Estimates for ideal, clean interfaces

* Al3Sc(111)/V-terminated V3Si(111) stack: estimated r²SCAN+rVV10 (remark: this method has passed no lab check, and failed one on pairs that react) interfacial cleavage energy 3.2 J/m2
* TiSi2(010) (Cmcm)/cubic Sc3InN(100): estimated r²SCAN+rVV10 work of separation (WoS) 2.8 J/m2
* cubic Laves phase NdMg2(111)/tetragonal TiAlN2(001) [rock salt (100)]: estimated r²SCAN+rVV10 work of separation (WoS) 1.7 J/m2
* bct In(110)/orthorhombic Pd3S(111): estimated r²SCAN+rVV10 work of separation (WoS) 2.8 J/m2
* Pm-3m NdHg(110) on I4/mmm TiGa3(112): estimated r²SCAN+rVV10 work of separation (WoS) 2.1 J/m2
* Cmcm HfTe5(021) on P213 RhSi(110): estimated r²SCAN+rVV10 work of separation (WoS) 1 J/m2
* tetragonal Mn2Au(110)/hexagonal Cr2AlC(0001): estimated r²SCAN+rVV10 work of separation (WoS) 4.3 J/m2
* tetragonal AcOCl(001)/orthorhombic Ba2ZnAs2(010): estimated r²SCAN+rVV10 work of separation (WoS) 0.2 J/m2
* rhombohedral BaTiO3(11-20)/orthorhombic perovskite YScO3(100): estimated r²SCAN+rVV10 work of separation (WoS) 2.7 J/m2
* P63/mmc Zr3Al3C5(0001) on Cmc21 Ag2GeS3(010): estimated r²SCAN+rVV10 (remark: this method failed a lab check: work of separation) work of separation (WoS) 2.1 J/m2
* cubic InSb(110)/orthorhombic Sc2S3(001): estimated r²SCAN+rVV10 work of separation (WoS) 0.4 J/m2
* CaF2-type NiSi2(111)/anti-K2NiF4-type Ca4P2O(001): estimated r²SCAN+rVV10 (remark: this method failed a lab check: work of separation) work of separation (WoS) 1 J/m2